Machine-learning estimates, not calculations

Compound & Theory & Remark & Work of separation [J/m²] \\
\hline
film of C2/m Ga$_{4}$GeO$_{8}$ (001) on I$\bar{4}$ Cu$_{2}$ZnGeTe$_{4}$ (100) & ML-estimated r2SCAN+rVV10 & - & 0.4 \\
film of Fm$\bar{3}$m LaMg$_{3}$ (110) on Pnma iron carbide (010) & ML-estimated r2SCAN+rVV10 & - & 2.3 \\
film of I$\bar{4}$2d copper gallium sulfide (110) on P4$_{2}$/nmc zirconia (100) & ML-estimated r2SCAN+rVV10 & - & 1.3 \\
film of I4$_{1}$md tantalum phosphide (103) on I$\bar{4}$2m copper zinc germanium sulfide (110) & ML-estimated r2SCAN+rVV10 & this method failed a lab check: work of separation & 0.9 \\
film of P6$_{3}$/mmc AuSn (10$\bar{1}$1) on Fm$\bar{3}$m strontium selenide (100) & ML-estimated r2SCAN+rVV10 & this method failed a lab check: work of separation & 0.7 \\
P6/mmm NbB2(0001) on Pm-3m TmTl(110) & ML-estimated r2SCAN+rVV10 & - & 3.4 \\
Fm-3m CoSi2(110) on P63/mmc Ta4AlC3(0001) & ML-estimated r2SCAN+rVV10 & - & 4.6 \\
La(001) on Sr-ended SrMoO3(001) (cubic perovskite structure) & ML-estimated r2SCAN+rVV10 & this method has passed no lab check, and failed one on pairs that react & 1.3 \\
film of Pm$\bar{3}$n Nb$_{3}$Pt (110) on Pm$\bar{3}$m thallium chloride (100) & ML-estimated r2SCAN+rVV10 & this method failed a lab check: work of separation & 1.4 \\
Pm-3m Cu3Au(100) on I4/mmm HfH2(112) & ML-estimated r2SCAN+rVV10 & - & 2.6 \\
film of Cmmm Nb$_{5}$B$_{6}$ (010) on Fm$\bar{3}$m magnesium germanide (111) & ML-estimated r2SCAN+rVV10 & this method failed a lab check: work of separation & 2.3 \\
film of P6$_{3}$/mcm Hf$_{5}$Al$_{3}$N (0001) on I$\bar{4}$2m Ag$_{2}$BaGeS$_{4}$ (100) & ML-estimated r2SCAN+rVV10 & this method failed a lab check: work of separation & 2.2 \\
film of Cmcm yttrium monosilicide (010) on Fm$\bar{3}$m holmium monotelluride (100) & ML-estimated r2SCAN+rVV10 & - & 1.2 \\
film of P6/mmm NbAu$_{2}$ (11$\bar{2}$0) on Fd$\bar{3}$m HfW$_{2}$ (100) & ML-estimated r2SCAN+rVV10 & - & 4.9 \\
cerium (001)/C-terminated tungsten carbide (0001) interface & ML-estimated r2SCAN+rVV10 & this method has passed no lab check, and failed one on pairs that react & 6.1 \\
nickel (111)/brookite-type titanium dioxide (110) interface & ML-estimated r2SCAN+rVV10 & this method failed a lab check: a work of adhesion's change between two substrates & 1.1 \\
P21/c LaTaO4(100) on Pbam Bi2Al4O9(010) & ML-estimated r2SCAN+rVV10 & - & 0.8 \\
film of Pnma barium cerate (001) on P$\bar{3}$m1 calcium magnesium nitride (0001) & ML-estimated r2SCAN+rVV10 & - & 1 \\
film of Pm$\bar{3}$m PdCu$_{3}$ (110) on P4$_{2}$/mnm iridium oxide (100) & ML-estimated r2SCAN+rVV10 & - & 2.4 \\
P4mm BaTiO3(100) on P63/mmc CuScO2(11-20) & ML-estimated r2SCAN+rVV10 & - & 1.7 \\
film of C2/c Ta$_{6}$S (001) on P$\bar{3}$m1 platinum ditelluride (0001) & ML-estimated r2SCAN+rVV10 & - & 2.5 \\
calcium (001)/Zr-terminated zirconium tin carbide (0001) interface & ML-estimated r2SCAN+rVV10 & this method has passed no lab check, and failed one on pairs that react & 1.8 \\
film of I4$_{1}$22 cadmium diarsenide (110) on P2$_{1}$2$_{1}$2$_{1}$ barium germanate (001) & ML-estimated r2SCAN+rVV10 & - & 0.8 \\
film of Fddd titanium disilicide (010) on F$\bar{4}$3m lithium zinc nitride (110) & ML-estimated r2SCAN+rVV10 & this method failed a lab check: work of separation & 2 \\